Surrogate-model predictions for materials that may not exist (not first-principles results)

- W (110) in contact with YAlO3 (010) (orthorhombic perovskite structure): ML-r2SCAN+rVV10 with HSE06 band edges electron barrier 3.5 eV
- TiAl (101) in contact with SiC (10−10) (4H structure): ML-r2SCAN+rVV10 with HSE06 band edges electron barrier 1.4 eV